Machine-learning estimates, not calculations

estimated r2SCAN+rVV10 predicts that HfSi(001) covered by TiRu(110) has a work of separation of 3.6 J/m².
estimated r2SCAN+rVV10 predicts that I41/amd Sn(110) on Pnma InSbS3(001) (remark: this method failed a lab check: work of separation) has a work of separation of 0.52 J/m².